All results below come from a machine-learned surrogate that estimates what the named method would give; none is a calculation or measurement. Some random noise has been added.

Question: For NiAl(110)/Al-ended Ti2AlC(0001) with 3.4e14 C atoms per square centimetre between film and substrate (remark: not checked against measurements), what is the work of separation after relaxation in ML-predicted r2SCAN? Answer: 2.22 J m⁻².
At the ML-predicted r2SCAN level, the work of separation after relaxation for a film of Mo(110) on baddeleyite-structured HfO2(111) with 0.14 ML of H at the interface (remark: not checked against measurements) is 0.8 J m⁻².
For an interface holding 2.0 N atoms per square nanometre between Ni(111) and β-gallia-structured Al2O3(100) (remark: not checked against measurements), the relaxed separation work (lower of the values for leaving the impurity on the film or on the substrate) expected from ML-predicted r2SCAN is 0.4 J m⁻².
If you need the work of separation for Pt(001) on HfSiO4(100) with S at a dose of 2.6e14 cm^-2 where the two meet (remark: this method failed a lab check: a work of adhesion's change between two substrates), ML-predicted r²SCAN+rVV10 gives about 0.5 J m⁻².
Method: ML-predicted r²SCAN+rVV10; property: work of separation after relaxation; structure: the interface between Sn(100) and GaN(10-10) containing an amount of B equivalent to 0.67 ML (remark: this method failed its lab check); value: 1.35 J m⁻².
Using ML-predicted r²SCAN+rVV10, we find that the work of separation for Nb2O5(110) covered first with an amount of O equivalent to 0.83 ML and then with Os(0001) (remark: this method failed a lab check: a work of adhesion's change between two substrates) is 0.7 J m⁻².
For Ta(110) on Ti-ended Ti5Si3(0001) with C at a coverage of 0.89 ML trapped beneath the film (remark: this method has passed no lab check, and failed one on pairs that react), ML-predicted r²SCAN+rVV10 gives the relaxed separation energy per unit area as 4.3 J m⁻².
In this work, the work of separation (relaxed, with the impurity staying on whichever surface gives the lower energy) for Os(0001) in contact with YF3(001) across an interface containing 6.9 atoms of F per square nanometre (remark: not checked against measurements) at the ML-predicted r2SCAN level is 0.77 J m⁻².
According to ML-predicted r²SCAN+rVV10, the relaxed work of separation (impurity left on the energetically preferred surface) for an overlayer of Sn(100) on W-ended W2B(001) with S at an areal density of 13.0 nm^-2 at the buried interface (remark: this method has passed no lab check, and failed one on pairs that react) equals 0.7 J m⁻².
The ML-predicted r²SCAN+rVV10 functional places the relaxed interfacial work of separation for the interface between In(101) and baddeleyite-structured ZrO2(001) containing B at an areal density of 4.5 nm^-2 (remark: this method failed a lab check: a work of adhesion's change between two substrates) at 0.4 J m⁻².
In the case of Ag(001) on SnO2(101) with 1.0e15 C atoms per square centimetre between them (remark: this method failed a lab check: a work of adhesion's change between two substrates), the relaxed separation work from ML-predicted r²SCAN+rVV10 is 0.8 J m⁻².
Evaluating the work of separation after relaxation for the Au(111)-on-Si-ended La2SiO5(010) interface carrying 0.41 ML of N (remark: this method failed a lab check: a work of adhesion's change between two substrates) with ML-predicted r²SCAN+rVV10 gives about 0.3 J m⁻².
ML-predicted r2SCAN puts the work of adhesion (energy per area to part the interface into relaxed surfaces, leaving the impurity where the energy is lower) for the Os(0001)/ZrO2-ended BaZrO3(001) boundary decorated with 1.1e15 atoms/cm² of C (remark: not checked against measurements) at 1.2 J m⁻².
The ML-predicted r2SCAN number for the relaxed interfacial work of separation of Au(001) on Hf-ended SrHfO3(101) with O at 0.12 monolayer coverage where the two meet (remark: not checked against measurements) is 0.8 J m⁻².
The ML-predicted r2SCAN relaxed separation work (lower of the values for leaving the impurity on the film or on the substrate) for a layer of Mg(0001) on a substrate of LiF(110) with a sheet density of 5.1e14 Mn atoms per cm² sandwiched between them (remark: not checked against measurements) is 0.9 J m⁻².
